Machine-learning estimates, not calculations

- silicon, Ti_Si-V_Si pair carrying total charge +1: ML-r2SCAN migration enthalpy 1.75 eV
- WS2 in P63/mmc, interstitial Si diffusion, bulk 2H, charge 0: ML-estimated r2SCAN migration barrier 0.95 eV
- rutile GeO2, Pt(i) in charge state 0: ML-HSE06 migration energy 0.69 eV
- zinc-blende CdTe, vacancy-assisted Hf on Cd sites (with V_Cd), q = -2: estimated r2SCAN long-range migration barrier 1.38 eV
- SnO, Ag(i), q = +2, tetragonal: surrogate r2SCAN migration enthalpy 0.58 eV
- Al2O3 in R-3c, interstitially diffusing Zr in the 0 charge state, corundum: ML-r2SCAN rate-limiting migration barrier 2.33 eV
- SiGe, Zr on interstitial sites in charge state +2, ordered zinc-blende: ML-r2SCAN migration barrier 1.92 eV
- SnO2, C interstitial with charge 0, rutile: ML-estimated r2SCAN activation energy for migration 1.69 eV
- SiC in P63mc, In migration by the interstitial mechanism, 4H, charge +3: estimated r2SCAN migration energy 2.28 eV
- MoS2 in P63/mmc, Ba migration by the interstitial mechanism, bulk 2H, charge +2: ML-r2SCAN diffusion barrier 1.45 eV
- Sc2O3, interstitial W atom in the +4 charge state, bixbyite: surrogate r2SCAN migration barrier 2.41 eV
- HfSiO4 in I41/amd, Mn on interstitial sites with charge 0, zircon-type: ML-r2SCAN long-range migration barrier 0.58 eV
- HfO2, N_int carrying total charge -3, monoclinic: estimated HSE06 activation energy for migration 2.28 eV
- zinc-blende GaSb, Mn_int in the +1 charge state: estimated HSE06 rate-limiting migration barrier 0.41 eV
- BAs in F-43m, Ca migration by the interstitial mechanism, zinc-blende, charge +2: ML-r2SCAN migration energy 1.98 eV
- BN, Ge in interstitial configuration in charge state -2, hexagonal: estimated r2SCAN rate-limiting migration barrier 0.59 eV
- fcc Ag, interstitially diffusing F: ML-estimated r2SCAN long-range migration barrier 0.33 eV
- ZrO2, Bi_i [+1], monoclinic: ML-predicted r2SCAN rate-limiting migration barrier 2.11 eV
- zinc-blende ZnSe, P_int carrying total charge +1: estimated r2SCAN migration energy 0.67 eV
- rhombohedral YOF, Y-site Ca with an adjacent Y vacancy carrying total charge -4: ML-r2SCAN migration barrier 2.81 eV
- InGaAs2 in P-4m2, interstitial Si in the -2 charge state, ordered zinc-blende: surrogate r2SCAN migration enthalpy 0.82 eV
- rhombohedral LaAlO3, interstitial Cu atoms [0]: ML-estimated r2SCAN hopping barrier for long-range diffusion 1.2 eV
- AlN in P63mc, Mn migration by the interstitial mechanism, wurtzite, charge +2: surrogate r2SCAN diffusion barrier 1.96 eV
- SiO2 in P3221, migration of interstitial chromium, α-quartz, charge +3: surrogate HSE06 migration barrier 0.5 eV
- InP, Na(In) diffusing via V(In) with charge -5, zinc-blende: ML-predicted r2SCAN long-range migration barrier 1.69 eV
- WSe2 in P63/mmc, Si_int^0, bulk 2H: estimated r2SCAN activation energy for migration 1.03 eV
- NiSi, vacancy-mediated N_Ni (V_Ni partner), orthorhombic: ML-predicted r2SCAN migration energy 2.18 eV
- Y2O3 in Ia-3, S atom at an interstitial site in the +2 charge state, bixbyite: surrogate HSE06 energy barrier for diffusion (excluding formation) 1.64 eV
- TiO2, +6 state of mobile interstitial Cr, anatase: ML-predicted r2SCAN migration enthalpy 1.92 eV
- ZnTe, interstitially diffusing W in charge state +3, zinc-blende: ML-estimated r2SCAN hopping barrier for long-range diffusion 1.49 eV
- GaAs in F-43m, +3 state of Cl_As–V_As pair, zinc-blende: ML-estimated r2SCAN migration enthalpy 2.3 eV
- TiN, Se_N with a neighbouring V_N, rock-salt: ML-r2SCAN energy barrier for diffusion (excluding formation) 3.73 eV